Estimates for ideal, clean interfaces

[ML-predicted r²SCAN+rVV10] orthorhombic Sr3Sn2O7(100) on top of orthorhombic FeSe2(101): ideal work of separation (W_sep) = 0.5 J/m^2
[ML-predicted r²SCAN+rVV10] rutile RuO2(101) on top of hexagonal La10Si8O3(10-10): ideal work of separation (W_sep) = 3 J/m^2
[ML-predicted r²SCAN+rVV10] monoclinic HfTe3(001) on top of orthorhombic CaNb2O4(100) (remark: this method failed a lab check: work of separation): ideal work of separation (W_sep) = 1.2 J/m^2
[ML-predicted r²SCAN+rVV10] hexagonal TiSe(10-10) on top of TiSi2-type RuAl2(101) (remark: this method failed a lab check: work of separation): ideal work of separation (W_sep) = 1.8 J/m^2
[ML-predicted r²SCAN+rVV10] L12 VRh3(110) on top of tetragonal TiH2(112): ideal work of separation (W_sep) = 3.4 J/m^2
[ML-predicted r²SCAN+rVV10] hexagonal Ti(10-10) on top of rock-salt LaBi(100): ideal work of separation (W_sep) = 2.1 J/m^2
[ML-predicted r²SCAN+rVV10] Ba(110) on TiO2(101) (rutile structure) (remark: this method failed a lab check: a work of adhesion's change between two substrates): separation work = 1.7 J/m^2
[ML-predicted r²SCAN+rVV10] P63/m Ba4Ta2O9(0001) on P63/mmc K3Bi(10-10): ideal work of separation (W_sep) = 0.8 J/m^2
[ML-predicted r²SCAN+rVV10] orthorhombic IrSi(011) on top of cubic Ba3SnO(100): ideal work of separation (W_sep) = 2.1 J/m^2
[ML-predicted r²SCAN+rVV10] monoclinic Co2Al9(001) on top of tetragonal Ba3TiS5(001) (remark: this method failed a lab check: work of separation): ideal work of separation (W_sep) = 1 J/m^2
[ML-predicted r²SCAN+rVV10] Pbcn V2C(110) on Fm-3m NaBr(110) (remark: this method failed a lab check: work of separation): ideal work of separation (W_sep) = 0.9 J/m^2
[ML-predicted r²SCAN+rVV10] oP10-CrB4(101) on top of fcc Pt(100): ideal work of separation (W_sep) = 4.4 J/m^2
[ML-predicted r²SCAN+rVV10] Pm-3n V3Sn(100) on R-3m Pt2Te3(0001): ideal work of separation (W_sep) = 1.9 J/m^2
[ML-predicted r²SCAN+rVV10] Cu3Au-type PaIr3(110) on top of β-Mn-type Mo3Al2C(110): ideal work of separation (W_sep) = 5.3 J/m^2
[ML-predicted r²SCAN+rVV10] hexagonal perovskite Ba5Nb4O15(0001) on top of rhombohedral Sb2Te3(0001): ideal work of separation (W_sep) = 0.3 J/m^2
[ML-predicted r²SCAN+rVV10] orthorhombic YGe(001) on top of orthorhombic LaScO3(001) (remark: this method failed a lab check: work of separation): ideal work of separation (W_sep) = 1.6 J/m^2